A fitted model's guesses for possibly hypothetical materials (not simulated directly)

compound & method & remark & hole barrier from the first layer into the second [eV] \\
\hline
β-(Al$_{0.375}$Ga$_{0.625}$)$_{2}$O$_{3}$/β-(Al$_{0.75}$Ga$_{0.25}$)$_{2}$O$_{3}$ heterojunction on a (−201) β-Al$_{0.75}$In$_{0.5}$Ga$_{0.75}$O$_{3}$ substrate & an ML model of a dielectric-dependent hybrid+SOC & this method failed a lab check & 0.3 \\
K$_{0.5}$Na$_{0.5}$TaO$_{3}$/Sr$_{0.5}$Pb$_{0.5}$TiO$_{3}$ heterojunction on a (001) K$_{0.5}$Na$_{0.5}$Nb$_{0.5}$Sb$_{0.5}$O$_{3}$ substrate & an ML model of a dielectric-dependent hybrid+SOC & this method failed a lab check & -1.2 \\